Output of a DFT surrogate for known or invented materials

crystal  space group  system  theory  remark  result
Na2MnV2O7  C2/m  -  ML-r2SCAN+U, with HSE06's ε∞  -  static permittivity 10.0
C$_{10}$H$_{8}$BrNO$_{3}$  No. 4  -  ML-r²SCAN  -  mean electron mass 7.6 m_e
Sr2BiInO6  P21/c  at 300 K  ML-r²SCAN  -  isotopically pure lattice thermal conductivity 3.3 W/(m K)
gold  -  single copper impurity atom  ML-r²SCAN  -  heat of solution from its element 0.02 eV
monolayer GaSe on Ta2Se  -  -  ML-r2SCAN+rVV10  -  unrelaxed work of separation 0.28 J/m²
ruthenium metal  No. 194  single tungsten impurity atom  ML-r²SCAN  -  heat of solution from its element -0.19 eV
a-(TiO2)0.484(SiO2)0.418(Al2O3)0.099  -  -  ML-r2SCAN with HSE06's shift  a learned potential made the glass; this method failed a lab check  predicted Tauc gap 4.41 eV
Li2 Rb4 Sb1 Se8 V1  No. 9  -  ML-r2SCAN+rVV10  -  mean electron mass 2.62 m_e